Surrogate-model predictions

With estimated HSE06, we obtain for a nearest-neighbor pair of substitutional Zn on the Y sublattice and Ba in place of one Y atom in bixbyite Y2O3 a reaction energy gain for Ba_Y(-1) + Zn_Y(0) → Ba_Y–Zn_Y(-1) of 0.74 eV. Calculations on Na at a Ga site paired with a Sn_Ga substitution in β-Ga2O3 with surrogate HSE06 yield a neutral-state association energy of 3.57 eV. Calculations on the 1NN complex of the C interstitial with one Nb atom in place of a host Al atom in sapphire (Al2O3) with ML-HSE06 yield an energy gain upon Nb_Al(0) + C_i(0) → Nb_Al–C_i(0) of 2.44 eV. Calculations on interstitial C next to interstitial Si in Si-I with ML-predicted HSE06 yield a fixed-charge binding energy (q = +1) of 3.22 eV.